{"formula": "amorphous Se61La33Ta6 oxide", "xc": "ML-HSE06 hybrid DFT", "remark": "a learned potential made the glass", "predicted E_g including tail states [eV]": 4.63}
{"formula": "amorphous As-Te-Sb-Se (30 at.% Te, 17 at.% Sb and 14 at.% Se, balance As)", "xc": "ML-HSE06 hybrid DFT", "remark": "a learned potential made the glass", "predicted E_g (without band tails) [eV]": 1.46}
{"formula": "amorphous Si-Ga (41 at.% Ga, balance Si)", "xc": "ML-r²SCAN+D3", "remark": "a learned potential made the glass", "predicted E_g (without band tails) [eV]": 1.79}
{"formula": "amorphous Si28.2La5.4Mg5O45.5N16", "xc": "ML-r2SCAN meta-GGA", "remark": "a learned potential made the glass", "predicted E_g including tail states [eV]": 3.45}
{"formula": "amorphous S-Se-As-Ge (30 at.% Se, 21 at.% As and 8 at.% Ge, balance S)", "xc": "ML-HSE06 hybrid DFT", "remark": "a learned potential made the glass", "predicted E_g (without band tails) [eV]": 2.61}
{"formula": "amorphous S-Te-Pb-Sb-Ga (25 at.% Te, 22 at.% Pb, 10 at.% Sb and 6 at.% Ga, balance S)", "xc": "ML-HSE06 hybrid DFT", "remark": "a learned potential made the glass", "predicted E_g (without band tails) [eV]": 1.68}
{"formula": "amorphous lanthanum silicon titanium oxide (La0.75Si0.2Ti0.05O1.625)", "xc": "ML-HSE06 hybrid DFT", "remark": "a learned potential made the glass", "predicted E_g including tail states [eV]": 5.07}
{"formula": "amorphous S-As (42 at.% As, balance S)", "xc": "ML-r²SCAN+D3", "remark": "a learned potential made the glass", "predicted E_g (without band tails) [eV]": 2.08}
{"formula": "amorphous Ga93Y7 oxynitride with 37% N", "xc": "ML-HSE06 hybrid DFT", "remark": "a learned potential made the glass", "predicted E_g including tail states [eV]": 3.17}
{"formula": "amorphous scandium silicon tantalum oxide (Sc0.52Si0.35Ta0.13O1.805)", "xc": "ML-r2SCAN meta-GGA", "remark": "a learned potential made the glass", "predicted E_g including tail states [eV]": 4.10}
{"formula": "amorphous (La0.63Al0.37)2O3", "xc": "ML-r2SCAN meta-GGA", "remark": "a learned potential made the glass", "predicted E_g including tail states [eV]": 3.98}
{"formula": "amorphous Ti-doped SiO2 (18 cation % Ti)", "xc": "ML-r2SCAN meta-GGA", "remark": "a learned potential made the glass", "predicted E_g including tail states [eV]": 3.85}